Neural-network predictions (not simulated directly)

When Mg3W2Al18 (#227) is calculated with ML-r2SCAN (remark: without LO-TO splitting), the highest zone-center phonon frequency is 419 cm⁻¹.
When CuBe2CoO4 (#166) is calculated with ML-r2SCAN+U (remark: without LO-TO splitting), the highest zone-center phonon frequency is 859 cm⁻¹.
We ran ML-r2SCAN on La6Si2SnGe9 (#15) (remark: without LO-TO splitting) and found that its highest zone-center phonon frequency is 325 cm⁻¹.
We ran ML-r2SCAN on Y(SeO3)Cl (#62) (remark: without LO-TO splitting) and found that its highest zone-center phonon frequency is 877 cm⁻¹.
We ran ML-r2SCAN on Na3VSe4 (C2/c) (remark: without LO-TO splitting) and found that its highest zone-center phonon frequency is 371 cm⁻¹.
We ran ML-r2SCAN on Y2OF4 (#15) (remark: without LO-TO splitting) and found that its highest zone-center phonon frequency is 560 cm⁻¹.
We ran ML-r2SCAN on TaNbNi2Rh2 (#156) (remark: without LO-TO splitting) and found that its highest zone-center phonon frequency is 273 cm⁻¹.
We ran ML-r2SCAN+rVV10 on PtPS4 (#12) (remark: without LO-TO splitting) and found that its highest zone-center phonon frequency is 500 cm⁻¹.
We ran ML-r2SCAN on MgInAlS4 (#74) (remark: without LO-TO splitting) and found that its highest zone-center phonon frequency is 416 cm⁻¹.
When SrMg2Bi2 (#164) is calculated with ML-r2SCAN+rVV10 (remark: without LO-TO splitting), the highest zone-center phonon frequency is 229 cm⁻¹.
We ran ML-r2SCAN+U on YScO3 (P63cm) (remark: without LO-TO splitting) and found that its highest zone-center phonon frequency is 694 cm⁻¹.
When B3In (#221) is calculated with ML-r2SCAN (remark: without LO-TO splitting), the highest zone-center phonon frequency is 916 cm⁻¹.
When OsSb2 (Pnnm) is calculated with ML-r2SCAN (remark: without LO-TO splitting), the highest zone-center phonon frequency is 238 cm⁻¹.
When beta1-Ni3Si is calculated with ML-r2SCAN (remark: without LO-TO splitting), the highest zone-center phonon frequency is 347 cm⁻¹.
When NdVO4 (#2) is calculated with ML-HSE06 (remark: without LO-TO splitting), the highest zone-center phonon frequency is 941 cm⁻¹.
We ran ML-r2SCAN on SrAlGeBO6 (#14) (remark: without LO-TO splitting) and found that its highest zone-center phonon frequency is 1144 cm⁻¹.
When Te4Ir6O19 (#197) is calculated with ML-r2SCAN (remark: without LO-TO splitting), the highest zone-center phonon frequency is 750 cm⁻¹.
We ran ML-r2SCAN on K2PtN2 (#164) (remark: without LO-TO splitting) and found that its highest zone-center phonon frequency is 1376 cm⁻¹.
We ran ML-r2SCAN on La3Ni4 (#148) (remark: without LO-TO splitting) and found that its highest zone-center phonon frequency is 177 cm⁻¹.
When Ag2(SeS3)2(SeS4) (Cmc21) is calculated with ML-r2SCAN+rVV10 (remark: without LO-TO splitting), the highest zone-center phonon frequency is 492 cm⁻¹.
We ran ML-r2SCAN+rVV10 on RbScGeS3 (#11) (remark: without LO-TO splitting) and found that its highest zone-center phonon frequency is 360 cm⁻¹.
We ran ML-r2SCAN on AlZn2GaN2 (#189) (remark: without LO-TO splitting) and found that its highest zone-center phonon frequency is 729 cm⁻¹.
We ran ML-r2SCAN on GaBi2O4Cl (#123) (remark: without LO-TO splitting) and found that its highest zone-center phonon frequency is 611 cm⁻¹.
When LaCd(SeO3)2Cl (#2) is calculated with ML-r2SCAN+U (remark: without LO-TO splitting), the highest zone-center phonon frequency is 848 cm⁻¹.